Neural-network predictions for real and hypothetical materials (not first-principles results).

an ML model of the study of adsorption in HSE06+D4 (starting from r2SCAN's structures) predicts that a Ba3S2Te(010) slab (Cmcm) has a CO adsorption energy (HSE06+D4) of -0.37 eV.